Estimates from a network trained on simulations for known or invented materials (not first-principles results):

Q: What does ML-DFT-r2SCAN give for the MgHfZr2N4(112) surface (P4/mmm, no. 123)?
A: The specific surface energy is 1.72 J/m^2.

Q: What does ML-r2SCAN+U give for the Ni2InAlO5(010) surface (P2_1/m, no. 11)?
A: The specific surface energy is 1.44 J/m^2.

Q: What does ML-HSE06 on a learned potential's paths give for barium vacancy hopping in ordered Ba0.5Sr0.5Hf2Zr2O9 (P2_1/m, no. 11) (ion charge: 2, path: the easiest)?
A: The migration energy barrier is 2.69 eV.

Q: What does ML-r2SCAN+rVV10 with HSE06 band edges give for a nitrogen atom occupying a tellurium lattice site (N(Te)) in InSiTe3 (C2/m, no. 12) (remark: further charges may be stable)?
A: The (0/-1) CTL above the VBM is 0.08 eV.